Estimates from a network trained on simulations for materials that may not exist (not calculations):

- non-crystalline Ge42Se27As18Te13: ML-r2SCAN+rVV10 (remark: a learned potential made the glass) Young's modulus 31.3 GPa
- non-crystalline Al2O3-HfO2 (molar ratio 52.7:47.3): ML-r2SCAN+rVV10 (remark: a learned potential made the glass) Young's modulus 157 GPa
- amorphous Se75Ti14B11 oxynitride with 60% N: ML-r2SCAN+rVV10 (remark: a learned potential made the glass) Young's modulus 44.0 GPa
- non-crystalline Nb2O5-Al2O3-BaO (molar ratio 40.7:28.8:30.5): ML-r2SCAN+rVV10 (remark: a learned potential made the glass) Young's modulus 73 GPa